Machine-learning estimates, not calculations

Hf0.5Zr0.5O2 in hafnia's polar orthorhombic form, with Hf and Zr in alternate (001) planes, single O vacancy as a nearest neighbour of the Zn_Hf substitutional defect by ML-HSE06 (remark: shallow levels aren't counted) → -2/-4 level below the conduction band minimum 0.26 eV
crystalline InGaZnO4, with Ga and Zn ordered in rows, Mg_Ga substitutional defect adjacent to the Al_In substitutional defect by estimated HSE06 (remark: shallow levels aren't counted) → charge transition level (0/-1) below the conduction band minimum 2.44 eV
cubic ZnS, Al occupying one Zn site paired with a single Ta atom replacing Zn at nearest-neighbour distance by ML-HSE06 → binding energy (positive if they attract) (Al_Zn(+1) + Ta_Zn(+1) → Al_Zn–Ta_Zn(+2)) -0.32 eV
C (space group Fd-3m), Te_C substitution paired with a chlorine interstitial by surrogate HSE06 (remark: shallow levels aren't counted) → CBM-referenced depth of ε(+2/+1) 4.18 eV
bulk 2H-WS2, Al substituting for W adjacent to the Ta-on-W substitution by estimated HSE06 → neutral-state association energy -0.21 eV
GeO2 (space group P42/mnm), N_O bound to a nearest-neighbour O vacancy [-1], rutile by ML-r2SCAN → hopping barrier for long-range diffusion 3.69 eV
zinc-blende GaP (space group F-43m), nearest-neighbour pair of Sn occupying one Ga site and one H atom in an interstitial position by ML-predicted HSE06 → reaction energy gain for Sn_Ga(+1) + H_i(+1) → Sn_Ga–H_i(+2) -0.41 eV
θ-Al2O3 (space group C2/m), Ta on Al's site next to Zn on Al's site by ML-estimated HSE06 → binding energy (Fermi level at the valence band's top) -0.21 eV
c-In2O3, Ti substituting for In paired with a Co atom at an interstitial site by ML-estimated HSE06 → binding energy (attraction positive) for Ti_In(+1) + Co_i(+1) → Ti_In–Co_i(+2) -0.24 eV
wurtzite GaN (space group P63mc), Zn_Ga-Ni_i pair by ML-HSE06 → binding energy for all-neutral constituents 2.49 eV
bixbyite Sc2O3, Ba_Sc-F_i pair by ML-estimated HSE06 → binding energy (positive if they attract) (between neutral defects) 1.48 eV
CuAu-type InGaAs2, 1NN complex of the Zr-on-In substitution with the Si_Ga substitutional defect, an ordered alloy by ML-predicted HSE06 → complex binding energy, Si_Ga(+1) + Zr_In(+1) → Si_Ga–Zr_In(+2) -0.27 eV
monoclinic HfO2, C interstitial paired with interstitial H by ML-predicted HSE06 → energy lowering upon pairing, C_i(0) + H_i(+1) → C_i–H_i(+1) 0.82 eV
h-boron nitride (space group P63/mmc), interstitial chromium paired with interstitial vanadium by ML-HSE06 (remark: shallow levels aren't counted) → transition level above valence band (+4/+3) 0.49 eV
zinc-blende SiGe, P substituting for Ge beside Nb on the Si site, an ordered alloy by surrogate HSE06 → complex binding energy for total charge +1 0.4 eV
orthorhombic Si2N2O, -2 state of interstitial Te by ML-estimated r2SCAN → migration barrier 1.03 eV